# Properties predicted by machine learning for materials that may not exist

formula, space group, functional, density [g/cc]
triclinic Ag2BiCl6, #2, ML-r²SCAN+U+rVV10, 4.57